Machine-learning estimates, not calculations

At the surrogate r2SCAN level, Be migration by the vacancy mechanism in ZnTe in F-43m (zinc-blende, on Zn's site, paired with a vacancy of Zn, charge -2) shows a migration barrier of 1.48 eV.
At the ML-HSE06 level, a complex of Cr in an interstitial position and vanadium in an interstitial position in m-hafnium(IV) oxide shows an E<sub>bind</sub> (neutral defects, > 0 is attractive) of 0.79 eV.